Formula	Space group	Functional	C11 [GPa]
triclinic Sc8AsSe3Te4	P1, triclinic	ML-r2SCAN+rVV10	127
tetragonal MgZrRh2Sb2	I-42d, tetragonal	ML-DFT-r2SCAN	198
YAuO2	P63/mmc	ML-DFT-r2SCAN	175
orthorhombic TaNiCo	Cmcm, orthorhombic	ML-DFT-r2SCAN	331
tetragonal ScSi2Al	P4/mmm, tetragonal	ML-DFT-r2SCAN	174
orthorhombic SrAgCu	Fmmm, orthorhombic	ML-DFT-r2SCAN	74
tetragonal Pd4AuGaP	P4/mmm, tetragonal	ML-DFT-r2SCAN	218
cubic LiTi6N8	Fm-3m, cubic	ML-DFT-r2SCAN	499
tetragonal Ni5GeC2	I4/mmm, tetragonal	ML-r2SCAN+rVV10	339
orthorhombic Ca2CdSb2	Pnma, orthorhombic	ML-r2SCAN+rVV10	72
cubic Dy3Ni4Al4	I-43m, cubic	ML-DFT-r2SCAN	162
orthorhombic Sr3La3Fe8Cu8	Immm, orthorhombic	ML-DFT-r2SCAN	107
hexagonal YNb9GaMo7W6	P-6m2, hexagonal	ML-DFT-r2SCAN	354
hexagonal TbZnSb	P6_3/mmc, hexagonal	ML-DFT-r2SCAN	143
tetragonal Ba4Sr2Sc4Zn7Ag	P-4m2, tetragonal	ML-DFT-r2SCAN	57
cubic NbCo4Au	F-43m, cubic	ML-DFT-r2SCAN	272
cubic TiIn7	Fm-3m, cubic	ML-DFT-r2SCAN	69
La3Co4Se4	I-43m	ML-DFT-r2SCAN	134
Sr4Ga2AgPo	Pmma	ML-r2SCAN+rVV10	58
orthorhombic MnIr2Al8	Immm, orthorhombic	ML-DFT-r2SCAN	252
BaAgAuSi2	I-4m2	ML-DFT-r2SCAN	137
trigonal GaSb2O6	P321, trigonal	ML-DFT-r2SCAN	309
trigonal InTlCuF6	P312, trigonal	ML-r2SCAN+U	76
tetragonal Sc3Ag2Zn	P4/mmm, tetragonal	ML-DFT-r2SCAN	116